Tm/BAs(110) stack; ML-r²SCAN; interface energy E$_{int}$: -2.59 J m-2
silicon diarsenide in Pbam, No. 55, As-site Ge (Ge$_{\mathrm{As}}$); ML-HSE (remark: further charges may be stable); acceptor ionization energy (0/1-): 0.49 eV
amorphous Co80B14Cr6; ML-r²SCAN (remark: a learned potential made the glass); ΔE$_{f}$: 0.10 eV/atom
NaLiAl$_{2}$Te$_{4}$ in R$\bar{3}$m, No. 166; ML-r2SCAN+rVV10; K$_{0}$: 33.6 GPa